Formula	Space group	Functional	ħω_p [eV]
Ta₃FeGeHC	C2/m, #12	ML-r2SCAN meta-GGA	2.4